- LaCoBe [P4/nmm]: ML-r2SCAN+rVV10 interband ε2 at 2 eV 22
- Pt2Cu13 [P-1]: ML-r2SCAN interband ε2 at 2 eV 15
- Y2Pt4Sn3Sb [P-4m2]: ML-r2SCAN interband ε2 at 2 eV 15
- Y5Ge6 [Pmmm]: ML-r2SCAN interband ε2 at 2 eV 18
- Ca2Pd6SnSi [C2/m]: ML-r2SCAN interband ε2 at 2 eV 17
- Ca2Ni5Zn4 [Immm]: ML-r2SCAN interband ε2 at 2 eV 14
- Hf2MnAl3 [R-3m]: ML-r2SCAN interband ε2 at 2 eV 22
- Nd3Ni7B2 [P6_3/mmc]: ML-r2SCAN interband ε2 at 2 eV 23
- CoYCuGa [F-43m]: ML-r2SCAN interband ε2 at 2 eV 15
- HfZrSi [I4/mmm]: ML-r2SCAN interband ε2 at 2 eV 20
- Ni3Bi7Sb7Rh3 [C2/m]: ML-r2SCAN interband ε2 at 2 eV 31
- LaYMgGa [F-43m]: ML-r2SCAN interband ε2 at 2 eV 25
- Ru2MoAl3 [R-3m]: ML-r2SCAN interband ε2 at 2 eV 19
- NdIrP [I4_1md]: ML-r2SCAN interband ε2 at 2 eV 17
- SrIr8 [I4/mmm]: ML-r2SCAN interband ε2 at 2 eV 31
- Ta3Te2S6 [P6_3/mcm]: ML-r2SCAN interband ε2 at 2 eV 8
- Ir3Ag5 [C2/m]: ML-r2SCAN interband ε2 at 2 eV 22
- Ca8ScNi7Rh16 [P2]: ML-r2SCAN interband ε2 at 2 eV 20
- SrLa6Al22Pd2Pt4 [R3]: ML-r2SCAN interband ε2 at 2 eV 25
- ZrNbGe4 [C2/m]: ML-r2SCAN interband ε2 at 2 eV 26
- Zn2InSbAs [P21/m]: ML-r2SCAN+rVV10 interband ε2 at 2 eV 19
- MgAg2Ir [Fm-3m]: ML-r2SCAN interband ε2 at 2 eV 18
- CaMg6Li6 [Immm]: ML-r2SCAN interband ε2 at 2 eV 4.0
- Pb15InTe16 [Im-3m]: ML-r2SCAN interband ε2 at 2 eV 35